Output of a DFT surrogate for real and hypothetical materials (not simulated directly)

Calculations on K3LaNi3MoS5O6 (No. 14) with ML-HSE06 hybrid DFT yield an electronic part of the relative permittivity (εel) of 4.39.
Calculations on Ca4Ta2TiIn2O14 (No. 1) with ML-r2SCAN meta-GGA yield a r2SCAN-calculated ε_inf of 4.43.
With ML-HSEsol, we obtain for AuInTe2 (No. 72) an electronic part of the relative permittivity (εel) of 8.8.
Calculations on MgMnS2 (No. 115) with ML-HSE06 hybrid DFT yield an electronic part of the relative permittivity (εel) of 4.27.
With ML-r2SCAN and r2SCAN+rVV10, we obtain for Ce3InS6 (No. 18) an electronic part of the relative permittivity (εel) of 7.40.
With ML-HSE06 hybrid DFT, we obtain for CsKZrTe3 (Pna21) an electronic part of the relative permittivity (εel) of 5.53.
With ML-HSE06 hybrid DFT, we obtain for Sr(N3)F (No. 194) an electronic part of the relative permittivity (εel) of 2.50.
With ML-HSE06 hybrid DFT, we obtain for InGa3S6 (P2/m) an electronic part of the relative permittivity (εel) of 5.49.
With ML-r2SCAN meta-GGA, we obtain for AgSbSe2 (Pnma) a r2SCAN-calculated ε_inf of 12.5.
Calculations on BaZnOS (No. 63) with ML-r2SCAN meta-GGA yield an electronic part of the relative permittivity (εel) of 4.78.
Calculations on YMnBO5 (No. 14) with ML-r2SCAN+U yield an electronic part of the relative permittivity (εel) of 5.11.
With ML-r2SCAN meta-GGA, we obtain for Ti8NbV15O56 (No. 146) an electronic part of the relative permittivity (εel) of 4.99.
Calculations on Ag7Sn6F31 (No. 148) with ML-HSE06 hybrid DFT yield an electronic part of the relative permittivity (εel) of 2.38.
With ML-HSE06 hybrid DFT, we obtain for Ge4H6CuO6 (No. 14) an electronic part of the relative permittivity (εel) of 3.04.
Calculations on K2Ba4PtCO8F2 (No. 14) with ML-r2SCAN meta-GGA yield an electronic part of the relative permittivity (εel) of 3.21.
With ML-HSE06 hybrid DFT, we obtain for LiZnP (No. 129) an electronic part of the relative permittivity (εel) of 8.5.